Surrogate-model predictions

Compound & Symmetry & System & Theory & Result \\
\hline
wurtzite GaN & P63mc & P on N's site next to Sn on Ga's site & ML-HSE06 & association energy for P_N^× + Sn_Ga^• → (P_N–Sn_Ga)^• (positive means attraction) -0.06 eV \\
InGaZnO4 (IGZO) & P2/m & Ge_In–Nb_Zn center, alloy with ordered site occupancy & estimated HSE06 & association energy for Ge_In^• + Nb_Zn^••• → (Ge_In–Nb_Zn)^•••• (positive means attraction) -0.67 eV \\
monoclinic hafnium oxide & P21/c & N_O–Na_i center & ML-estimated HSE06 & association energy for N_O^•• + Na_i^• → (N_O–Na_i)^••• (positive means attraction) -0.39 eV \\
diamond cubic Si & Fd-3m & Ag on Si's site next to interstitial Mn & surrogate HSE06 & association energy for neutral pair from neutral constituents (positive means attraction) 2.03 eV \\
wurtzite aluminum nitride & - & Al_N–Zr_Al center & ML-predicted HSE06 & association energy for Al_N^× + Zr_Al^• → (Al_N–Zr_Al)^• (positive means attraction) 0.9 eV \\
zinc-blende SiGe & F-43m & Ta on Ge's site next to interstitial H, an ordered alloy & surrogate HSE06 & association energy for EF = Ev + Eg/2 (positive means attraction) 0.86 eV \\
diamond-cubic Ge & Fd-3m & Co on Ge's site next to a vacancy of Ge & ML-HSE06 & association energy for Co_Ge^× + V_Ge′ → (Co_Ge–V_Ge)′ (positive means attraction) 1.34 eV \\
rutile tin dioxide & P42/mnm & Nb_Sn–P_O center & surrogate HSE06 & association energy for Nb_Sn^• + P_O^• → (Nb_Sn–P_O)^•• (positive means attraction) 0.1 eV \\